Neural-network predictions for possibly hypothetical materials (not first-principles results):

Crystal & Space group & System & Functional & Remark & Result \\
\hline
tetragonal Ca$_{2}$HgSnS$_{4}$ (calcium mercury tin sulfide) & I$\bar{4}$2m & missing sulfur atom, under the most favorable growth conditions for the defect & ML-r²SCAN with HSE06 band edges & further charges may be stable & defect formation enthalpy with the Fermi energy at midgap 1.40 eV \\
rhombohedral CaSn(BO$_{3}$)$_{2}$ & R$\bar{3}$ & silver substituting for tin, under the most favorable growth conditions for the defect & ML-r²SCAN with HSE06 band edges & further charges may be stable & defect formation enthalpy with the Fermi energy at midgap 2.43 eV \\
hexagonal MgSe (magnesium selenide) & P6$_{3}$mc & interstitial hydrogen atom & an ML model of the study of a defect (r²SCAN, against HSE06's band edges) & further charges may be stable & defect formation energy for a midgap Fermi level, minimized over the allowed atomic chemical potentials 2.05 eV \\
B3 ZnO & - & rhodium substituting for zinc, under the most favorable growth conditions for the defect & ML-r²SCAN with HSE06 band edges & further charges may be stable & defect formation enthalpy with the Fermi energy at midgap 1.35 eV \\
rhombohedral SrLaSbTe & R3m & tin substituting for antimony, under the most favorable growth conditions for the defect & ML-r²SCAN+rVV10 with HSE06 band edges & further charges may be stable & defect formation enthalpy with the Fermi energy at midgap 0.52 eV \\
tetragonal BaZn$_{2}$N$_{2}$ (barium zinc nitride) & I4/mcm & lutetium substituting for barium, under the most favorable growth conditions for the defect & ML-r²SCAN with HSE06 band edges & further charges may be stable & defect formation enthalpy with the Fermi energy at midgap 1.62 eV \\
CdMg4Se5 & I-4m2 & In on Cd's site, in the growth that favours it most & ML-r²SCAN with HSE06 band edges & further charges may be stable & defect formation enthalpy with the Fermi energy at midgap -0.18 eV \\
cubic ZnBeS$_{2}$ (zinc beryllium sulfide) & F$\bar{4}$3m & missing zinc atom, under the most favorable growth conditions for the defect & ML-r²SCAN+rVV10 with HSE06 band edges & further charges may be stable & defect formation enthalpy with the Fermi energy at midgap 0.53 eV \\
Ge4Se3S & P-1 & B on Se's site, in the growth that favours it most & ML-r²SCAN+rVV10 with HSE06 band edges & further charges may be stable & defect formation enthalpy with the Fermi energy at midgap 2.08 eV \\
trigonal SrMg$_{2}$Sb$_{2}$ (strontium magnesium antimonide) & P$\bar{3}$m1 & oxygen substituting for antimony, under the most favorable growth conditions for the defect & ML-r²SCAN+rVV10 with HSE06 band edges & further charges may be stable & defect formation enthalpy with the Fermi energy at midgap 2.54 eV \\
monoclinic Bi(HSO$_{3}$)(SO$_{3}$) & Cc & zirconium substituting for bismuth, under the most favorable growth conditions for the defect & ML-r²SCAN+rVV10 with HSE06 band edges & further charges may be stable & defect formation enthalpy with the Fermi energy at midgap 1.60 eV \\
orthorhombic CaMgF$_{4}$ (calcium magnesium fluoride) & Cmc2$_{1}$ & calcium interstitial, under the most favorable growth conditions for the defect & ML-r²SCAN with HSE06 band edges & further charges may be stable & defect formation enthalpy with the Fermi energy at midgap -1.88 eV \\
orthorhombic Bi$_{2}$GeSe$_{5}$ & Cmc2$_{1}$ & zirconium substituting for bismuth, under the most favorable growth conditions for the defect & ML-r²SCAN+rVV10 with HSE06 band edges & further charges may be stable & defect formation enthalpy with the Fermi energy at midgap 0.74 eV \\
hexagonal BeCuP (beryllium copper phosphide) & P6$_{3}$/mmc & missing copper atom, under the most favorable growth conditions for the defect & ML-r²SCAN with HSE06 band edges & further charges may be stable & defect formation enthalpy with the Fermi energy at midgap -0.18 eV \\
cubic ordered Mg$_{0.75}$Cd$_{0.25}$Te & P$\bar{4}$3m & nitrogen substituting for tellurium, under the most favorable growth conditions for the defect & ML-r²SCAN+rVV10 with HSE06 band edges & further charges may be stable & defect formation enthalpy with the Fermi energy at midgap 1.78 eV \\
AlCH & P4/nmm & Al vacancy, in the growth that favours it most & ML-r²SCAN with HSE06 band edges & further charges may be stable & defect formation enthalpy with the Fermi energy at midgap 4.06 eV \\
Cu2O & Pn-3m & Zr on Cu's site, in the growth that favours it most & ML-r²SCAN with HSE06 band edges & further charges may be stable & defect formation enthalpy with the Fermi energy at midgap 4.57 eV \\
trigonal MgSnTeO$_{6}$ & P312 & missing oxygen atom, under the most favorable growth conditions for the defect & ML-r²SCAN with HSE06 band edges & further charges may be stable & defect formation enthalpy with the Fermi energy at midgap 1.62 eV \\
tetragonal Ag$_{2}$BeSiO$_{4}$ & I$\bar{4}$ & missing oxygen atom, under the most favorable growth conditions for the defect & ML-r²SCAN with HSE06 band edges & further charges may be stable & defect formation enthalpy with the Fermi energy at midgap 3.07 eV \\
triclinic Ba$_{8}$Al$_{10}$O$_{5}$(BO$_{3}$)$_{12}$ & P$\bar{1}$ & magnesium substituting for aluminum, under the most favorable growth conditions for the defect & ML-r²SCAN with HSE06 band edges & further charges may be stable & defect formation enthalpy with the Fermi energy at midgap 0.06 eV \\
tetragonal Pb$_{6}$CaZr(BO$_{3}$)$_{6}$ & P4mm & interstitial hydrogen atom, under the most favorable growth conditions for the defect & ML-r²SCAN with HSE06 band edges & further charges may be stable & defect formation enthalpy with the Fermi energy at midgap 0.72 eV \\
Na2Ge3P3 & C2/m & interstitial Tl, in the growth that favours it most & ML-r²SCAN with HSE06 band edges & further charges may be stable & defect formation enthalpy with the Fermi energy at midgap 1.61 eV \\
La2Pd2O5 & P42/m & Pd on La's site, in the growth that favours it most & ML-r²SCAN with HSE06 band edges & further charges may be stable & defect formation enthalpy with the Fermi energy at midgap 0.82 eV \\
Ag2MgGeS4 & I-4 & F on S's site, in the growth that favours it most & ML-r²SCAN with HSE06 band edges & further charges may be stable & defect formation enthalpy with the Fermi energy at midgap 1.65 eV \\